Machine-learning estimates, not calculations

Task: estimate the estimated HSE06 result for the Mn_Ga-V_O associate in monoclinic gallium sesquioxide.
Answer: association energy ((Mn_Ga–V_O) (q = -1) formed from Mn_Ga (q = -1) + V_O (q = 0), energy released on pairing) 0.22 eV

Task: estimate the ML-predicted HSE06 result for the Na_Ga-Te_N associate in wurtzite gallium mononitride [P6_3mc].
Answer: association energy ((Na_Ga–Te_N) (q = +3) formed from Na_Ga (q = +1) + Te_N (q = +2), energy released on pairing) 3.32 eV

Task: estimate the surrogate HSE06 result for the Cl_C-Ti_Si associate in 4H-carborundum.
Answer: association energy ((Cl_C–Ti_Si) (q = +2) formed from Cl_C (q = +2) + Ti_Si (q = 0), energy released on pairing) 1.46 eV

Task: estimate the estimated HSE06 result for the Ag_Zn-Cu_Zn associate in wurtzite zinc monoxide.
Answer: association energy (neutral defects, energy released on pairing) 0.26 eV

Q: What does ML-estimated HSE06 give for the Na_Ge-Ta_Ge associate in hexagonal germanium(IV) oxide?
A: The association energy ((Na_Ge–Ta_Ge) (q = +2) formed from Na_Ge (q = +1) + Ta_Ge (q = +1), energy released on pairing) is 0.33 eV.

Q: What does estimated HSE06 give for the C_Zn-Ni_i associate in zinc-blende ZnS?
A: The association energy (neutral defects, energy released on pairing) is 1.2 eV.

Q: What does ML-HSE06 give for the Sc_Al-K_i associate in 2H-aluminium nitride?
A: The association energy (EF = Ev + Eg/2, energy released on pairing) is 0.18 eV.

Task: estimate the ML-estimated HSE06 result for the Cu_Mo-Ga_S associate in 2H-moly disulfide.
Answer: association energy (EF = Ev + Eg/2, energy released on pairing) 1.57 eV

Q: What does ML-predicted HSE06 give for As on O's site next to Ta on Sn's site in rutile SnO2 [P42/mnm]?
A: The association energy ((As_O–Ta_Sn) (q = +1) formed from As_O (q = 0) + Ta_Sn (q = +1), energy released on pairing) is 0.19 eV.

Task: estimate the ML-predicted HSE06 result for interstitial Cl next to interstitial K in cubic Y2O3 [Ia-3].
Answer: association energy (EF = Ev + Eg/2, energy released on pairing) 0.57 eV

Task: estimate the ML-estimated HSE06 result for the V_O-N_i associate in monoclinic hafnium(IV) oxide.
Answer: association energy ((V_O–N_i) (q = +5) formed from V_O (q = +2) + N_i (q = +3), energy released on pairing) -0.52 eV

Task: estimate the ML-estimated HSE06 result for the La_Al-V_Al associate in θ-aluminum(III) oxide [C2/m].
Answer: association energy ((La_Al–V_Al) (q = -3) formed from La_Al (q = 0) + V_Al (q = -3), energy released on pairing) 0.64 eV